Estimated by a model fitted to DFT

We ran surrogate r2SCAN meta-GGA on migration of the Ru interstitial in polar orthorhombic HfO₂ (q = +1) and found that its migration barrier is 2.49 eV.